Ag5OsPb6 (C2/m) by ML-r²SCAN -> bulk modulus B0 64 GPa
YCuMnSe3 (P2_1/m) by ML-r²SCAN -> bulk modulus B0 57 GPa